| crystal | space group | theory | direct optical absorption onset E_onset at 1 μm⁻¹ [eV] |
|---|---|---|---|
| Cs₄Ge₅Rb₆Se₆Te₉ | P1̄ | ML-r2SCAN+rVV10 shifted to the HSE06 gap | 2.3 |
| RbS₆Sb₂Th | P2₁/c | ML-r2SCAN+rVV10 shifted to the HSE06 gap | 2.4 |